ML estimates for possibly hypothetical materials

ML-DFT-r2SCAN gives the (001) surface of Cu6NBa3 (P21/m) a NH3 adsorption energy using the regularized-restored SCAN (r²SCAN) functional of -0.68 eV.